Estimated by a model fitted to DFT

Pd(110) (Fm-3m)/TiGa3(112) (I4/mmm) junction / surrogate r²SCAN+rVV10 / work of separation 3.89 J/m^2
PtSn2(111) (Fm-3m)/Ti2AlC(0001) (P6_3/mmc) junction / surrogate r²SCAN+rVV10 / work of separation 2.91 J/m^2
Pt(111) in contact with CaO(001) / surrogate r²SCAN+rVV10 (remark: this method failed a lab check: a work of adhesion's change between two substrates) / work of separation 1.18 J/m^2
Ni(100) (Fm-3m)/TaNi3(001) (Pmmn) junction / surrogate r²SCAN+rVV10 / work of separation 4.67 J/m^2
Al6Ge5(10-11) (R-3c)/LaInO3(110) (Pnma) junction / surrogate r²SCAN+rVV10 / work of separation 1.82 J/m^2
P-6m2 WC(10-11) on P63/mmc Hf(10-10) / surrogate r²SCAN+rVV10 / work of separation 4.75 J/m^2
CuS2(110) (Pa-3)/LaCuOSe(102) (P4/nmm) junction / surrogate r²SCAN+rVV10 (remark: this method failed a lab check: work of separation) / work of separation 0.74 J/m^2
Bi2Se3(0001) (R-3m)/LiOH(001) (P4/nmm) junction / surrogate r²SCAN+rVV10 / work of separation 0.18 J/m^2
In(001) (I4/mmm)/SnS2(0001) (P-3m1) junction / surrogate r²SCAN+rVV10 (remark: this method failed a lab check: work of separation) / work of separation 0.44 J/m^2
ZrRu(100) (Pm-3m)/ScS(100) (Fm-3m) junction / surrogate r²SCAN+rVV10 / work of separation 2.7 J/m^2
YbIn(111) (Pm-3m)/LaGaO3(110) (Pnma) junction / surrogate r²SCAN+rVV10 (remark: this method failed a lab check: work of separation) / work of separation 1.69 J/m^2
Pm-3m AuZn(110) on Pm-3m HfRu(100) / surrogate r²SCAN+rVV10 / work of separation 3.45 J/m^2
Hf(10-10) (P6_3/mmc)/YB2(10-10) (P6/mmm) junction / surrogate r²SCAN+rVV10 / work of separation 5.29 J/m^2
SrHg(111) (Pm-3m)/VN(100) (Fm-3m) junction / surrogate r²SCAN+rVV10 / work of separation 1.08 J/m^2
CsPbCl3(110) (Pm-3m)/Si(110) (Fd-3m) junction / surrogate r²SCAN+rVV10 / work of separation 0.72 J/m^2
SnTe(100) (Fm-3m)/SnSe2(0001) (P-3m1) junction / surrogate r²SCAN+rVV10 / work of separation 0.33 J/m^2